Estimated by a model fitted to DFT

[ML-predicted r²SCAN+rVV10] Cmcm SrSn(111) on P-3m1 SnSe2(0001) (remark: this method failed a lab check: work of separation): work of interfacial separation = 1.1 J m⁻²
[ML-predicted r²SCAN+rVV10] NdCd(110) grown on ZnSe(110) (remark: this method failed a lab check: work of separation): work of interfacial separation = 1.7 J m⁻²
[ML-predicted r²SCAN+rVV10] Hf3AlN(001) grown on Bi2O2Se(101) (remark: this method failed a lab check: work of separation): work of interfacial separation = 2.7 J m⁻²
[ML-predicted r²SCAN+rVV10] film of Zr(0001) on Mo2C(110) (ζ-Fe2N type) (remark: this method has passed no lab check, and failed one on pairs that react): work of separation (WoS) = 4.8 J m⁻²
[ML-predicted r²SCAN+rVV10] SrTl(110) grown on VTc(100): work of interfacial separation = 2.4 J m⁻²
[ML-predicted r²SCAN+rVV10] Pm-3n Nb3Au(100) on Fm-3m CdF2(110) (remark: this method failed a lab check: work of separation): work of interfacial separation = 2.4 J m⁻²
[ML-predicted r²SCAN+rVV10] NbB2(0001) grown on Pd3S(001): work of interfacial separation = 4.3 J m⁻²
[ML-predicted r²SCAN+rVV10] Pd2B(101) grown on c-BN(110) (remark: this method failed a lab check: work of separation): work of interfacial separation = 1 J m⁻²
[ML-predicted r²SCAN+rVV10] I4/mmm TiAl3(101) on Cc Cu2SiS3(010) (remark: this method failed a lab check: work of separation): work of interfacial separation = 2 J m⁻²
[ML-predicted r²SCAN+rVV10] W(110) on HfO2(111) (baddeleyite structure) (remark: this method failed a lab check: a work of adhesion's change between two substrates): work of separation (WoS) = 2 J m⁻²
[ML-predicted r²SCAN+rVV10] Sc2C(0001) grown on AuSn(10-10): work of interfacial separation = 2.5 J m⁻²
[ML-predicted r²SCAN+rVV10] CrN(100) grown on SrN6(001): work of interfacial separation = 0.8 J m⁻²
[ML-predicted r²SCAN+rVV10] TaSi2(0001) grown on LaZn(110): work of interfacial separation = 2.8 J m⁻²
[ML-predicted r²SCAN+rVV10] film of Ce(111) on SrMoO3(110) (cubic perovskite type) (remark: this method has passed no lab check, and failed one on pairs that react): work of separation (WoS) = 2.9 J m⁻²
[ML-predicted r²SCAN+rVV10] Zr3Si(110) grown on CaWO4(001) (remark: this method failed a lab check: work of separation): work of interfacial separation = 2.1 J m⁻²
[ML-predicted r²SCAN+rVV10] P6/mmm MgB2(10-11) on P4/mmm SrNb4O6(001): work of interfacial separation = 1.2 J m⁻²
[ML-predicted r²SCAN+rVV10] Ni3Sn4(100) grown on PtGe2(010): work of interfacial separation = 2.4 J m⁻²
[ML-predicted r²SCAN+rVV10] WB2(0001) grown on Nb3Pt(110): work of interfacial separation = 5.2 J m⁻²
[ML-predicted r²SCAN+rVV10] Tc(0001) grown on CaTi2O4(021): work of interfacial separation = 3.2 J m⁻²
[ML-predicted r²SCAN+rVV10] Fm-3m Ca(100) on R-3m Ba3As2O8(01-12) (remark: this method failed a lab check: work of separation): work of interfacial separation = 0.9 J m⁻²
[ML-predicted r²SCAN+rVV10] Pm-3m TiTc(100) on Fm-3m LuS(100): work of interfacial separation = 2.6 J m⁻²
[ML-predicted r²SCAN+rVV10] P63/mmc TiSe(10-10) on Im-3m Li(100): work of interfacial separation = 1.3 J m⁻²
[ML-predicted r²SCAN+rVV10] hexagonal Co(10-10) grown on NbRu(101): work of interfacial separation = 4.7 J m⁻²
[ML-predicted r²SCAN+rVV10] P-4m2 InGaSb2(100) [zincblende (110)] on P63/mmc GaS(0001): work of interfacial separation = 0.2 J m⁻²
[ML-predicted r²SCAN+rVV10] V3Ge(111) grown on Bi(0001): work of interfacial separation = 2 J m⁻²
[ML-predicted r²SCAN+rVV10] MoP(0001) grown on Hf(10-11): work of interfacial separation = 5.3 J m⁻²
[ML-predicted r²SCAN+rVV10] Ir3Ge7(100) grown on ScGe2(010): work of interfacial separation = 2.6 J m⁻²
[ML-predicted r²SCAN+rVV10] Pd(110) grown on TiB(001): work of interfacial separation = 4.8 J m⁻²
[ML-predicted r²SCAN+rVV10] PtCoO2(01-12) grown on FeCo(110): work of interfacial separation = 3.2 J m⁻²
[ML-predicted r²SCAN+rVV10] MgAg(110) grown on SrGa4O7(001) (remark: this method failed a lab check: work of separation): work of interfacial separation = 1.7 J m⁻²
[ML-predicted r²SCAN+rVV10] WC(10-10) grown on CoCr2O4(100) (remark: this method failed a lab check: work of separation): work of interfacial separation = 2 J m⁻²
[ML-predicted r²SCAN+rVV10] NbIr3(100) grown on LaSe(100): work of interfacial separation = 2.8 J m⁻²